1. amorphous FeSiB (atomic ratio Fe:Si:B = 38:37:25): ML-DFT-r2SCAN (remark: a learned potential made the glass) formation energy per atom 0.02 eV/atom
2. amorphous Zr15.5Ge7.1Nb6.8Si2.9O67.8: ML-r²SCAN+rVV10 (remark: a learned potential made the glass) formation energy per atom -2.98 eV/atom
3. amorphous Si48B36Na16 oxide: ML-r²SCAN+rVV10 (remark: a learned potential made the glass) formation energy per atom -2.75 eV/atom
4. amorphous Sn29.1Ga5.1O65.8: ML-r²SCAN+rVV10 (remark: a learned potential made the glass) formation energy per atom -1.76 eV/atom
5. amorphous As34Mg14Te52: ML-r²SCAN+rVV10 (remark: a learned potential made the glass) formation energy per atom -0.10 eV/atom
6. amorphous Si19.6P10.1Mg2.9O67.4: ML-r²SCAN+rVV10 (remark: a learned potential made the glass) formation energy per atom -2.75 eV/atom
7. amorphous Ge11Se86Te3: ML-r²SCAN+rVV10 (remark: a learned potential made the glass) formation energy per atom 0.00 eV/atom
8. amorphous Si55Al45 oxynitride with 35% N: ML-r²SCAN+rVV10 (remark: a learned potential made the glass) formation energy per atom -2.33 eV/atom
9. amorphous Al47Ti38Sb15 oxide: ML-r²SCAN+rVV10 (remark: a learned potential made the glass) formation energy per atom -2.98 eV/atom
10. amorphous Si61Al35B4 oxynitride with 64% N: ML-r²SCAN+rVV10 (remark: a learned potential made the glass) formation energy per atom -1.77 eV/atom
11. amorphous GeSbTe (atomic ratio Ge:Sb:Te = 14:23:63): ML-r²SCAN+rVV10 (remark: a learned potential made the glass) formation energy per atom 0.03 eV/atom
12. amorphous ZnGeAsSb (atomic ratio Zn:Ge:As:Sb = 7:46:15:32): ML-r²SCAN+rVV10 (remark: a learned potential made the glass) formation energy per atom 0.12 eV/atom
13. amorphous Al50Ta40Si10 oxide: ML-r²SCAN+rVV10 (remark: a learned potential made the glass) formation energy per atom -3.08 eV/atom
14. amorphous Si21.2Mg7.9Zr6.8O64: ML-r²SCAN+rVV10 (remark: a learned potential made the glass) formation energy per atom -3.09 eV/atom
15. amorphous YSbTeSe (atomic ratio Y:Sb:Te:Se = 29:8:15:48): ML-r²SCAN+rVV10 (remark: a learned potential made the glass) formation energy per atom -1.18 eV/atom
16. amorphous TaB (atomic ratio Ta:B = 81:19): ML-r²SCAN+rVV10 (remark: a learned potential made the glass) formation energy per atom -0.04 eV/atom